Machine-learning estimates, not calculations

{"formula": "P4/nmm AgLaOS(001) on F-43m NdPdBi(110)", "xc": "ML-predicted r2SCAN+rVV10", "work of separation [J/m²]": 1.6}
{"formula": "orthorhombic Ni3B(010)/hexagonal MoP(0001)", "xc": "ML-predicted r2SCAN+rVV10", "work of separation [J/m²]": 5.1}